Machine-learning estimates, not calculations

We ran surrogate r2SCAN+rVV10 on hexagonal GaN(112̄0) with a Ca₃Ti₂O₇(100) overlayer and found that its work of separation is 2.3 J/m².
When K(110) with a PtCoO₂(011̄2) overlayer is calculated with surrogate r2SCAN+rVV10, the work of separation is 1.2 J/m².
When I4/mmm Ba2ZrS4(001) on P42/nmc ZrO2(100) is calculated with surrogate r2SCAN+rVV10, the work of separation is 0.7 J/m².
We ran surrogate r2SCAN+rVV10 on CoAl(110)/NbB(010) (remark: this method has passed no lab check, and failed one on pairs that react) and found that its work of separation is 4.2 J/m².
When NaInSe₂(101̄4) with a ZnSe(110) overlayer is calculated with surrogate r2SCAN+rVV10, the work of separation is 0.4 J/m².
We ran surrogate r2SCAN+rVV10 on PbTi₃O₇(001) with a Ba₃SnO(100) overlayer (remark: this method failed a lab check: work of separation) and found that its work of separation is 2.1 J/m².
We ran surrogate r2SCAN+rVV10 on Ti₆O(0001) with a TiGe₂(010) overlayer and found that its work of separation is 3.9 J/m².
We ran surrogate r2SCAN+rVV10 on MoO₃(100) with a MnPt(110) overlayer (remark: this method failed a lab check: work of separation) and found that its work of separation is 1.7 J/m².